Every entry in this file is a machine-learned estimate of what the listed functional would return, not a calculated or measured result. Some random noise has been added.

Here the association energy (neutral defects, positive if bound) for F on Ge's site next to interstitial Pd in zinc-blende SiGe (F-43m, an ordered alloy) is given by surrogate HSE06 as 3.0 eV.
Surrogate HSE06 | an adsorbed Co atom immediately neighbouring the Mo monovacancy in 1L-MoTe2 | binding energy (cost of moving the two defects far apart, all species neutral) | 2.6 eV
Our surrogate HSE06 estimate of the association energy (> 0 is attractive) for neutral pair from neutral constituents for a pair made of an interstitial Cl atom and a Ta-on-B substitution in hexagonal BN is 5.01 eV.
In the case of Ti_Si–Moᵢ in diamond cubic Si (Fd-3m), the binding energy for neutral pair from neutral constituents (> 0 is attractive) from surrogate HSE06 is about 1.7 eV.
For the Sn_W–Ti_i complex in 2H-tungsten diselenide, the binding energy of the complex (neutral defects, isolated defects minus complex) at the surrogate HSE06 level of theory is 1.95 eV.
We consider the Auᵢ–Tiᵢ complex in α-tin monoxide, for which the surrogate HSE06 binding energy (positive if they attract) (between neutral defects) is about 0.54 eV.
[surrogate HSE06] The pair binding energy (neutral defects, energy cost of separating the pair) for B on In's site next to La on In's site in InGaZnO4 (P2/m, an ordered alloy) is about 1.2 eV.
Applied to the complex formed when Hf at an interstitial site joins a dopant-vacancy complex of composition InV in germanium (Ge) (remark: all defects neutral), surrogate HSE06 gives the interstitial trapping energy as about 2.8 eV.
Checked the surrogate HSE06 binding energy of the complex for neutral pair from neutral constituents (energy released on pairing) for interstitial copper next to interstitial manganese (Cu(i)–Mn(i)) in diamond-cubic germanium and got 0.7 eV.
For a Cr–Ca defect pair (Cr<sub>i</sub>–Ca<sub>Ge</sub>) in zincblende Si<sub>0.5</sub>Ge<sub>0.5</sub> (F-43m, #216, chemically ordered alloy), the binding energy (positive if they attract) (between neutral defects) at the surrogate HSE06 level of theory is 2.0 eV.
Entry for Au at an interstitial site attached to the BiV cluster in silicon-I: surrogate HSE06 sequential binding energy (energy with which the preformed neutral cluster holds one further neutral interstitial) = 4.4 eV.
Modelling a Si–Sb defect pair (Si_O–Sb_O) in bixbyite In₂O₃ (Ia3̄, no. 206) with surrogate HSE06, one finds that the binding energy of the complex (positive if bound) for neutral defects is -0.3 eV.
If surrogate HSE06 is used for the defect in diamond-cubic Ge (Fd-3m) made by adding an interstitial Zn atom to a cluster of one Al substituted next to a vacancy (remark: all defects neutral), the resulting interstitial-to-cluster binding energy is 4.2 eV.
The surrogate HSE06 data give the binding energy E$_{b}$ (neutral defects, energy released on pairing) for the vacancy-Si pair (VCe–SiCe) in ceria (cerium dioxide) (Fm$\bar{3}$m) as about 2.2 eV.
Density functional theory with surrogate HSE06 puts the association energy for neutral pair from neutral constituents (> 0 is attractive) for the H–Mo complex ($\mathrm{H_{O}}$–$\mathrm{Mo_{i}}$) in rutile stannic oxide at 2.1 eV.
For BiOCl (001) coated with Bi (0001), with 10.8 atoms/nm² of Mg at the boundary (remark: this method failed a lab check: a work of adhesion's change between two substrates), surrogate r2SCAN+rVV10 gives the film-substrate work of separation (including relaxation, with the impurity remaining on the surface where it is more stable) as 0.3 J/m2.
Note on a single Al atom replacing Si in the interfacial region of VIr (relaxed from COD 2310206)/Si (111) (remark: an idealized interface): interface segregation energy (referenced to the dopant inside the semiconductor, negative if the best interface site attracts it) with surrogate r2SCAN is about -1.7 eV.
The surrogate r2SCAN data give the work of adhesion (energy per area to part the interface into relaxed surfaces, leaving the impurity where the energy is lower) for the Bi (0001)/Ti-terminated TiB2 (0001) boundary decorated with N at a dose of 7.9e14 cm^-2 (remark: not checked against measurements) as about 0.61 J/m2.
